ML estimates for known or invented materials

Q: What does ML-r2SCAN meta-GGA give for La4Ag2Te in I4/mmm, tetragonal?
A: The estimated band gap is 0.00 eV.

Q: What does ML-r2SCAN meta-GGA give for Sc4Nb5W4N5 in P-3m1, trigonal?
A: The resistivity at 300 K is 36.6 μΩ cm.

Q: What does ML-r2SCAN meta-GGA give for the (1 1 1) facet of AgAl24O36 in P2/m, monoclinic?
A: The surface energy is 1.58 J/m².

Task: estimate the ML-r2SCAN meta-GGA result for the BeTe(001)–Au5Sn interface.
Answer: interface energy 0.35 J/m²

Q: What does ML-r2SCAN+rVV10 with HSE06 band edges give for ML Bi2Te3 supported on Pd(110) (remark: this method failed a lab check)?
A: The electron barrier is -0.34 eV.

Task: estimate the ML-r2SCAN meta-GGA result for Ni59Zn41 metallic glass (at.%) (remark: a learned potential made the glass; the modulus is about 15% above a fully relaxed glass's).
Answer: Young's modulus 103 GPa

Q: What does ML-r2SCAN+rVV10 give for a-(TiO2)0.788(Nb2O5)0.158(La2O3)0.055 (remark: a learned potential made the glass)?
A: The density is 4.42 g/cm³.

Task: estimate the ML-r2SCAN+rVV10 with HSE06 band edges result for Fm-3m SrSe(100) on Pnma GeSe(100).
Answer: valence offset (film less substrate) -0.63 eV